Surrogate-model predictions

surrogate r²SCAN+rVV10 predicts that Im-3m K(100) on Cmcm CaAg(001) has a work of separation of 0.59 J/m². surrogate r²SCAN+rVV10 gives ScN(100) [Fm-3m] covered by ZnO(10-10) [P63mc] a work of separation of 1.42 J/m². surrogate r²SCAN+rVV10 gives F-43m Li2AgSb(100) on P42/ncm AuI(001) a work of separation of 0.47 J/m². surrogate r²SCAN+rVV10 predicts that Ba2ZnAs2(010) [Ibam] covered by Tl2PtCl6(100) [Fm-3m] has a work of separation of 0.57 J/m².